Machine-learning estimates, not calculations

* polar orthorhombic hafnia (space group Pca2₁), complex formed by Ta on the Hf site and Co at an interstitial site: ML-estimated DFT-HSE06 (remark: shallow levels aren't counted) charge-state transition level (-6/-5) referenced to the VBM 5.93 eV
* 4H-silicon carbide, Sn–vacancy pair moving on the C sublattice, q=+1: ML-estimated DFT-HSE06 migration barrier 5.05 eV
* monoclinic ZrO2 (space group P21/c), In on Zr's site next to Sn on Zr's site: ML-DFT-HSE06 (remark: shallow levels aren't counted) charge-state transition level (-3/-1) referenced to the VBM 4.33 eV